These calculated values have been blurred a little, so none is exact.

We consider gadolinium antimonide (100)/silver molybdate (110) (remark: this method failed a lab check: work of separation), for which the approximate r2SCAN+rVV10 work of separation is about 1.9 J/m².
Within the approximate r2SCAN approximation, the lowest energy found relative to the nearest pair (charge 0, 3.61 Å apart) for the P–Al complex (P_C–Al_Si) in 4H-silicon carbide takes the value about -0.2 eV.
For largely disordered CdZn on an a-HfO2 substrate, interfacial oxygen 7 nm⁻² (remark: a learned potential made the glass), the approximate r2SCAN unrelaxed work of separation is about 3.1 J/m².
For Ag diffusing interstitially in wurtzite zinc oxide (singly positive), the migration barrier (within the (0 0 1) plane) at the approximate r2SCAN level of theory is about 0.5 eV.
With approximate r2SCAN+rVV10 with HSE06 band edges, the electron barrier from the lower sheet into the upper for monolayer indium monoselenide stacked on monolayer tin disulfide is 0.22 eV.
For the F–In complex (F_i–In_Si) in c-silicon, the approximate HSE06 binding energy (positive if they attract) (between neutral defects) is 2.2 eV.
The approximate HSE06 data give the energy relative to the main interface site (in place of Si, in the interior of Si0.5Ge0.5) for substitutional Al on Ge or Si sites at the Si0.5Ge0.5/Si(001) interface (1.69×10¹⁴ per cm²) (remark: the alloy is an ordered stand-in) as about -0.06 eV.
Approximate HSE06 metastable transition level below conduction band (-1/-2) for the H–Na complex (H_i–Na_Mg) in rock-salt magnesium oxide: 1.80 eV.
System: O-vacancy-assisted migration of O-site N in α-quartz silica (singly negative) (remark: At the highest saddle the closed shell isn't the lowest electronic state); functional: approximate r2SCAN; migration barrier (along [0 0 1]): about 4.80 eV.
